Machine-learning estimates, not calculations

Task: estimate the ML-predicted r²SCAN+rVV10 result for hexagonal CoSn (0001) on top of cubic GdSb (100).
Answer: work of separation (WoS) 2.25 J m-2

Task: estimate the ML-predicted r²SCAN+rVV10 result for hexagonal Zr (0001) on top of tetragonal SrGa4 (101).
Answer: work of separation (WoS) 2.85 J m-2